Estimates, from a fitted model

Columns: ML-estimated volume per atom [Å³/atom]; ML-estimated bulk modulus [GPa]
Ba5Al4Si5 (space group P4nc): 28.7 44.1
LiHo2TiO6: 11.54 131
ordered Cs₀.₈Li₁.₂IrF₆: 14.63 24.9
Ba2CuTe0.6W0.4O6: 13.70 109
Ca₂Bi₀.₆Y₀.₄AsW₂O₁₂: 12.87 102
Cs₂AlC₅N₆O: 20.6 20.3
CsNaEuPO₅: 15.48 61
GdSnPt: 21.8 115
Sc₄SbO₄: 14.77 119
KMoPO₆: 14.28 43.1
Co3Se2P2O14: 12.32 69
BaCa₂P₂O₈: 12.65 87
Nb₂CoO₄: 11.50 184
CeTi₂InGe₂ (space group P4/mmm): 20.2 91
AsH4WN6O5: 11.58 18.6
Na2Si(HO)6: 9.51 33.8
Ti₅Si: 16.40 124
NiSiH₁₂O₆F₆: 8.90 28.3
AlNb₈Ir₃Se₉: 19.73 103
Yb₆TeO₁₂: 12.69 165
NdCoSb: 21.9 86
Os₀.₀₅Te₀.₉₅O₂: 14.77 49.8
SrAs₂H₄O₄: 13.28 27.9
Ba₁.₈₄Sr₀.₁₆YBiO₆: 15.71 129